Rough figures, taken from calculations and perturbed at random

## monoclinic HfO2, complex formed by Zr replacing Hf and a H interstitial
approximate HSE06 results
pairing energy ((Zr_Hf–H_i)^• formed from Zr_Hf^× + H_i^•, isolated defects minus complex): 0.15 eV